Predictions of a model fitted to DFT for real and hypothetical materials (not first-principles results).

Formula	Symmetry	Method	Distance to the next valence band [eV]
rhombohedral Ca6Si5Pb3O19	R-3c	ML-r2SCAN	0.00
Na3SbO(PO4)2	Pbcn	ML-r2SCAN	0.00
tetragonal Na2CdSiO4	I-42m	ML-r2SCAN	0.23
triclinic Sr3Sc2P6O21	P1	ML-r2SCAN	0.01
Ba3Al2N4	C2/m	ML-r2SCAN	0.17
monoclinic Cd2(VO4)F	C2/c	ML-r2SCAN	0.03
Sn12H10N2O4Cr	P-1	ML-r2SCAN+rVV10	0.27
monoclinic C2H4K2N8O2	P21/c	ML-r2SCAN+rVV10	0.00